Rough figures, taken from calculations and perturbed at random

Strontium replacing a hafnium atom in HfZrO4 (Pc) (an ordered alloy) was studied in approximate HSE06 (remark: the host may rearrange around Sr_Hf(+1)), where its position of the +1/0 level above the VBM equals 0.48 eV.

Substitutional Ba on the Hf sublattice next to a H_i interstitial in monoclinic HfO2 was studied in approximate HSE06 (remark: the host may rearrange around Ba_Hf–H_i(+1)), where its ε(+1/-1) above the valence band maximum equals 1.36 eV.

Within approximate HSE06, the nearest-neighbour pair of the Si_Hf substitutional defect and the Hf monovacancy in hafnon (HfSiO4) (remark: the host may rearrange around Si_Hf–v_Hf(+2); the host may rearrange around Si_Hf–v_Hf(+1)) is found to have a +2/+1 level relative to the VBM of 0.52 eV.

The C_Al substitutional defect with substitutional Cl on the O site as its nearest neighbour in α-Al2O3 was studied in approximate HSE06 (remark: C_Al–Cl_O(-2) can rearrange into a lower defect; C_Al–Cl_O(-2) has rearranged away from the named sites; C_Al–Cl_O can rearrange into a lower defect), where its 0/-2 level relative to the VBM equals 5.28 eV.

Within approximate HSE06, the first-neighbour pair formed by the B_Si substitutional defect and the Ga_Si substitutional defect in α-quartz SiO2 (remark: the host may rearrange around B_Si–Ga_Si(0)) is found to have an energy of the 0/-1 transition above the valence band top of 2.13 eV.

A gallium atom at an interstitial site in wurtzite GaN (P63mc) was studied in approximate HSE06, where its transition level above valence band (+2/+1) equals 1.98 eV.

A complex of a Mg_Si substitution and S on the C site in 4H-SiC was studied in approximate HSE06 (remark: at or just beyond a band edge in HSE06), where its (+2/+1) level measured from the valence band maximum equals 0.16 eV.

Within approximate HSE06, Ca on the Zr sublattice directly beside Ge on the Zr sublattice in monoclinic ZrO2 is found to have a transition level for -2/-4 relative to the VBM of 4.18 eV.

Interstitial Si with substitutional Sb on the Si site as its nearest neighbour in silicon was studied in approximate HSE06 (remark: Sb_Si–Si_i(+1) is lower with its parts further apart), where its ε(+1/0) referenced to the valence band edge equals 0.71 eV.

Within approximate HSE06, W substituting for In next to Zn on the Ga site in InGaZnO4 (P2/m) (an ordered alloy) is found to have a position of the +2/+1 level above the VBM of 2 eV.